Crystal, Space group, Functional, Bulk modulus K [GPa]
MgTiTeO6, "P312, #149", ML-r²SCAN+U, 129